Rough figures, taken from calculations and perturbed at random

Task: estimate the approximate DFT-HSE06 result for the Mg-Hf pair (MgAl–HfAl) in θ-Al$_2$O$_3$.
Answer: binding energy (($\mathrm{Hf_{Al}}$–$\mathrm{Mg_{Al}}$)$^{2-}$ formed from $\mathrm{Hf_{Al}}^{-}$ + $\mathrm{Mg_{Al}}^{-}$, energy released on pairing) 0.03 eV

Q: What does approximate DFT-HSE06 give for Al on Hf's site next to interstitial H in monoclinic HfO2 [P21/c]?
A: The trap level E$_t$ − E$_v$ (2-/0) is 4.3 eV.

Task: estimate the approximate DFT-HSE06 result for Sc on Si's site next to interstitial O in 4H-SiC [P63mc].
Answer: binding energy (($\mathrm{Sc_{Si}}$–$\mathrm{O_{i}}$)$^{-}$ formed from $\mathrm{Sc_{Si}}^{-}$ + $\mathrm{O_{i}}^{0}$, energy released on pairing) 0.72 eV

Task: estimate the approximate DFT-HSE06 result for vacancy-mediated Hf diffusion on the Sn sublattice in rutile O$_2$Sn (charge state -4) (remark: r2SCAN's barrier changed by -0.36 eV from the smaller supercell to the larger, so it may not be converged in the cell's size).
Answer: migration energy barrier along the [0 0 1] direction 3.73 eV

Q: What does approximate DFT-HSE06 give for W on Mo's site next to a vacancy of S in 2H-MoS2 [P63/mmc]?
A: The binding energy (neutral pair from neutral constituents, energy released on pairing) is -0.01 eV.

Task: estimate the approximate DFT-HSE06 result for Y on Zr's site next to Y on Zr's site in HfZrO4 [Pc] (an ordered alloy).
Answer: binding energy (($\mathrm{Y_{Zr}}$–$\mathrm{Y_{Zr}}$)$^{0}$ formed from $\mathrm{Y_{Zr}}^{0}$ + $\mathrm{Y_{Zr}}^{0}$, energy released on pairing) 1.16 eV

Task: estimate the approximate DFT-HSE06 result for the vacancy-N pair (VY–NO) in cubic O$_3$Y$_2$ [Ia$\bar{3}$, #206].
Answer: binding energy (($\mathrm{N_{O}}$–$\mathrm{Va_{Y}}$)$^{+}$ formed from $\mathrm{N_{O}}^{2+}$ + $\mathrm{Va_{Y}}^{-}$, energy released on pairing) 5.36 eV

Task: estimate the approximate DFT-HSE06 result for Ca on La's site in rhombohedral LaAlO3 [R-3c].
Answer: acceptor ionization energy (-/0) 0.02 eV

Task: estimate the approximate DFT-HSE06 result for migration of the N interstitial in zinc-blende CdTe (charge state 0, unpaired electrons: 1) (remark: The search reached its limit of time before it had tried every likely hop, so a lower path is likelier than usual).
Answer: three-dimensional migration energy 1.41 eV

Q: What does approximate DFT-HSE06 give for interstitial O in hexagonal La2O3 [P-3m1]?
A: The trap level E$_t$ − E$_v$ (2-/0) is 2.12 eV.

Q: What does approximate DFT-HSE06 give for the Al-Al pair (AlB–AlB) in h-BN [P6$_3$/mmc, #194] (remark: Al_B–Al_B(-1) has rearranged away from the named sites)?
A: The binding energy (($\mathrm{Al_{B}}$–$\mathrm{Al_{B}}$)$^{-}$ formed from $\mathrm{Al_{B}}^{-}$ + $\mathrm{Al_{B}}^{0}$, energy released on pairing) is 1.38 eV.

Q: What does approximate DFT-HSE06 give for F on O's site next to a vacancy of Si in α-quartz SiO2 [P3221]?
A: The acceptor ionization energy (-/0) is 3.14 eV.

Q: What does approximate DFT-HSE06 give for the H-Cl pair ($\mathrm{H_{i}}$–$\mathrm{Cl_{O}}$) in Cu$_2$O [Pn$\bar{3}$m, #224]?
A: The binding energy (($\mathrm{Cl_{O}}$–$\mathrm{H_{i}}$)$^{+}$ formed from $\mathrm{Cl_{O}}^{+}$ + $\mathrm{H_{i}}^{0}$, energy released on pairing) is 1.16 eV.

Q: What does approximate DFT-HSE06 give for the Si-In pair ($\mathrm{Si_{i}}$–$\mathrm{In_{Si}}$) in diamond cubic Si?
A: The trap level E$_t$ − E$_v$ (0/+) is 0.98 eV.

Task: estimate the approximate DFT-HSE06 result for the H-Cu pair ($\mathrm{H_{i}}$–$\mathrm{Cu_{Zn}}$) in wurtzite OZn [P6$_3$mc, #186].
Answer: binding energy (($\mathrm{Cu_{Zn}}$–$\mathrm{H_{i}}$)$^{+}$ formed from $\mathrm{Cu_{Zn}}^{0}$ + $\mathrm{H_{i}}^{+}$, energy released on pairing) 0.78 eV

Q: What does approximate DFT-HSE06 give for Si on Ga's site next to Si on In's site in CuAu-I ordered InGaAs2 [P-4m2] (an ordered alloy) (remark: Si_Ga–Si_In(+2) can rearrange into a lower defect)?
A: The binding energy (E$_F$ at the VBM, energy released on pairing) is -0.06 eV.

Task: estimate the approximate DFT-r2SCAN result for migration of the F interstitial in WC-type NTa (remark: In r2SCAN a form with the displaced host atom further from the guest, or the host further rearranged, lies up to 1.2 eV below the lowest compact form).
Answer: migration energy barrier along the [0 0 1] direction 3.31 eV

Task: estimate the approximate DFT-HSE06 result for a N-vacancy complex (VGe–NGe) in diamond-cubic Ge.
Answer: binding energy (E$_F$ at midgap, energy released on pairing) 1.95 eV

Task: estimate the approximate DFT-HSE06 result for the vacancy-C pair (VN–CN) in 2H-AlN.
Answer: binding energy (($\mathrm{C_{N}}$–$\mathrm{Va_{N}}$)$^{-}$ formed from $\mathrm{C_{N}}^{-}$ + $\mathrm{Va_{N}}^{0}$, energy released on pairing) -0.05 eV

Q: What does approximate DFT-r2SCAN give for migration of the Ar interstitial in fluorite-type CaF$_2$ (charge state 0)?
A: The three-dimensional migration energy is 1.4 eV.

Q: What does approximate DFT-HSE06 give for migration of the H interstitial in diamond-cubic C (charge state -1)?
A: The three-dimensional migration energy is 2.46 eV.

Task: estimate the approximate DFT-HSE06 result for the N-N pair (NO–NO) in GaInO$_4$Zn [P2/m, #10] (alloy in an ordered configuration).
Answer: binding energy (($\mathrm{N_{O}}$–$\mathrm{N_{O}}$)$^{-}$ formed from $\mathrm{N_{O}}^{-}$ + $\mathrm{N_{O}}^{0}$, energy released on pairing) 0.19 eV

Task: estimate the approximate DFT-HSE06 result for the N-Mg pair (NO–MgZr) in monoclinic O$_2$Zr.
Answer: binding energy (($\mathrm{Mg_{Zr}}$–$\mathrm{N_{O}}$)$^{0}$ formed from $\mathrm{Mg_{Zr}}^{2-}$ + $\mathrm{N_{O}}^{2+}$, energy released on pairing) 1.78 eV

Q: What does approximate DFT-HSE06 give for the N-P pair ($\mathrm{N_{i}}$–$\mathrm{P_{N}}$) in hexagonal GaN?
A: The binding energy (($\mathrm{P_{N}}$–$\mathrm{N_{i}}$)$^{+}$ formed from $\mathrm{P_{N}}^{0}$ + $\mathrm{N_{i}}^{+}$, energy released on pairing) is 0.2 eV.

Q: What does approximate DFT-r2SCAN give for migration of the Ge interstitial in anatase O$_2$Ti (charge state +4)?
A: The three-dimensional migration energy is 1.46 eV.

Task: estimate the approximate DFT-r2SCAN result for migration of the P interstitial in zircon-type HfO$_4$Si (charge state +5) (remark: r2SCAN's barrier changed by -0.31 eV from the smaller supercell to the larger, so it may not be converged in the cell's size; In r2SCAN a form with the displaced host atom further from the guest, or the host further rearranged, lies up to 0.6 eV below the lowest compact form).
Answer: migration energy barrier along the [0 0 1] direction 1.5 eV

Task: estimate the approximate DFT-r2SCAN result for migration of the La interstitial in zinc-blende AsGa (charge state +3).
Answer: three-dimensional migration energy 1.31 eV

Task: estimate the approximate DFT-HSE06 result for the In-Ge pair (InGa–GeGa) in monoclinic Ga$_2$O$_3$.
Answer: binding energy (($\mathrm{Ge_{Ga}}$–$\mathrm{In_{Ga}}$)$^{+}$ formed from $\mathrm{Ge_{Ga}}^{+}$ + $\mathrm{In_{Ga}}^{0}$, energy released on pairing) -0.07 eV

Task: estimate the approximate DFT-HSE06 result for the Zn-Cd pair (ZnGa–CdGa) in zinc-blende GaP.
Answer: binding energy (E$_F$ at the VBM, energy released on pairing) 0.32 eV